crystal & symmetry & system & functional & remark & result \\
\hline
Ba8IrPt3 & R-3m & - & ML-r²SCAN+rVV10 & - & Poisson ratio 0.30 \\
La2Pd3Ge4B & P-4m2 & - & ML-r2SCAN & - & interband ε2 (0.75 eV) 41 \\
Y5ScAg4 & P4/mmm & - & ML-r2SCAN & - & mean sound speed 2.5 km/s \\
In0.3125Ga0.6875As/GaAs0.8125Sb0.1875 on In0.6875Al0.3125P(001) & - & - & ML-HSE06 + spin-orbit coupling & - & predicted second layer's gap 0.9 eV \\
HfPdCr & Imma & - & ML-r2SCAN & - & absorption of a small sphere in water (700 to 1350 nm) 4.2 μm²/μm³ \\
Hf3AlAs4 & P3m1 & - & ML-r2SCAN & - & elastic constant (C33) 177 GPa \\
Cd2BeTe3 & Cmc21 & interstitial Be, in the growth that favours it most & ML-r²SCAN+rVV10 with HSE06 band edges & further charges may be stable & formation energy with Fermi level at valence band top (charge +2) 0.5 eV \\
Mg2RhAl6 & P-3m1 & - & ML-r2SCAN & - & daylight through a 10 nm film 16 % \\